Mg5As3Cl [I4/mcm] was studied in ML-r2SCAN, where its predicted hydrostatic deformation potential of the lowest direct gap (dE/d ln V) equals -1.81 eV.
Within ML-r2SCAN, rhombohedral Ti7Mg6 intermetallic [R-3m, rhombohedral] is found to have an elastic stiffness constant C44 of 39.0 GPa.
Within ML-HSE06, rhombohedral O12RuUV3 [R3c, rhombohedral] is found to have a birefringence δ of 0.061.
tetragonal SrNbSb (strontium niobium antimonide) [I4/mmm, tetragonal] was studied in ML-r2SCAN+rVV10, where its reflectance at 633 nm equals 38.7 %.
Within ML-r2SCAN, monoclinic Ca3Hf2TaAg6 intermetallic [C2/m, monoclinic] is found to have an interband ε2 at 3 eV of 7.53.
Within ML-r2SCAN, cubic Bi12Ge3O26Te [I23, cubic] is found to have a hole-polaron binding energy Eb of 197 meV.
Y2CoZn2 [C2/m] was studied in ML-r2SCAN, where its reflectance at 650 nm equals 59.2 %.
monoclinic Mn2AlSn6Ru intermetallic [Pm, monoclinic] was studied in ML-r2SCAN, where its abs. cross section per particle volume (small sphere in water, 700–1350 nm) equals 3.50 μm²/μm³.
monoclinic Cu2GeHf8N2S2 [P2/m, monoclinic] was studied in ML-r2SCAN (remark: probably metallic, and in good metals electrons carry most of the heat), where its glass limit of κ_lat equals 0.89 W m-1 K-1.
Within ML-r2SCAN+rVV10, P4/mmm TiAlN2(001) [rock salt (100)] on P63/mmc SrIn2P2(10-10), fit 4 is found to have a closest atomic contact across the interface of 2.52 Å.
BaSrTi2O6(110) [perovskite (100)]/Rb3AuO(110) was studied in ML-r2SCAN+rVV10 with HSE06 band edges, where its conduction band offset of BaSrTi2O6 with respect to Rb3AuO equals 0.31 eV.
orthorhombic Sc3Mg2Cu3 intermetallic [Immm, orthorhombic] was studied in ML-r2SCAN, where its cohesive energy equals 3.56 eV per atom.
Within ML-r2SCAN shifted to the HSE06 gap, orthorhombic ClNb3O7 [Pnma, orthorhombic] is found to have an Abbe coefficient of 18.0.
Within ML-r2SCAN, triclinic CNNi2Se2Zn [P1, triclinic] is found to have a volume per atom of 16.2 A^3/atom.
Within ML-r2SCAN, Li2CdSnS4 [Pc] is found to have a predicted hydrostatic deformation potential of the lowest direct gap (dE/d ln V) of -1.66 eV.
Within ML-r2SCAN+rVV10, triclinic Na2MgSnTe4 (sodium magnesium tin telluride) [P-1, triclinic] is found to have an isochoric specific heat capacity (298 K) of 0.275 J/g·K.